1. H2 Ni1 O4 Zn3 (P3m1): ML-r2SCAN meta-GGA shear modulus 25.7 GPa
2. Ga1 Mg2 Th2 (C2/m): ML-r2SCAN meta-GGA shear modulus 31.2 GPa